{"formula": "As32S39Se29 glass", "xc": "ML-r2SCAN+D3", "remark": "a learned potential made the glass", "estimated E_gap (excl. tail states) [eV]": 1.9}
{"formula": "Ge11Sb26Se63 glass", "xc": "ML-HSE06", "remark": "a learned potential made the glass", "estimated E_gap (excl. tail states) [eV]": 2.1}